Machine-learning estimates, not calculations

At the estimated HSE06 level, Ga(i) in the +1 charge state in YF3 (space group Pnma) (orthorhombic) shows a migration barrier of 0.91 eV. According to ML-predicted r2SCAN, S interstitial carrying total charge +1 in 3C-SiC has an energy barrier for diffusion (excluding formation) of 1.76 eV. According to ML-predicted r2SCAN, vacancy-mediated C_As (V_As partner), q = 0 in AlAs (zinc-blende) has a migration barrier of 3.03 eV. According to ML-estimated r2SCAN, C_i [+2] in monoclinic ZrO2 has an energy barrier for diffusion (excluding formation) of 1.23 eV. At the surrogate r2SCAN level, the Mn_Y-V_Y pair carrying total charge +1 in bixbyite Y2O3 shows a migration barrier of 2.96 eV. At the ML-predicted r2SCAN level, the Lu_Ge–V_Ge complex with charge -2 in Ge (space group Fd-3m) (diamond-cubic) shows a migration barrier of 1.66 eV. At the ML-predicted r2SCAN meta-GGA level, vanadium interstitial migration in indium(III) phosphide (1+ charge state) shows a migration barrier of 1.01 eV. At the ML-HSE06 level, migration of the vanadium interstitial in zincblende zinc telluride (doubly positive) shows a migration barrier of 1.32 eV. According to ML-estimated HSE06, interstitially diffusing Cu carrying total charge +2 in GaAs (zinc-blende) has an energy barrier for diffusion (excluding formation) of 0.38 eV. According to ML-predicted r2SCAN, substitutional Hf on the B sublattice diffusing with a B vacancy [0] in BAs (space group F-43m) (zinc-blende) has a hopping barrier for long-range diffusion of 3.99 eV. At the ML-predicted r2SCAN level, Te substituting O and migrating via a O vacancy with charge +2 in HfO2 (space group P21/c) (monoclinic) shows an energy barrier for diffusion (excluding formation) of 2.94 eV. According to ML-predicted r2SCAN, N on interstitial sites in charge state +1 in LiTaO3 (rhombohedral) has an energy barrier for diffusion (excluding formation) of 1.24 eV. At the ML-estimated r2SCAN level, the W interstitial with charge +2 in YOF (rhombohedral) shows a migration barrier of 1.95 eV. According to estimated HSE06, Br_i^-1 in ZnSe (zinc-blende) has an activation energy for migration of 0.83 eV. According to ML-predicted r2SCAN, Nb_i [+1] in Si2N2O (orthorhombic) has a migration energy of 0.7 eV. At the surrogate r2SCAN level, interstitially diffusing Mo carrying total charge +1 in GaSb (zinc-blende) shows a long-range migration barrier of 0.95 eV.